Surrogate-model predictions

[ML-predicted HSE06] monoclinic HfO2, Li(i)–Ni(i) center: binding energy (positive if they attract) (Li_i(+1) + Ni_i(-1) → Li_i–Ni_i(0)) = 0.55 eV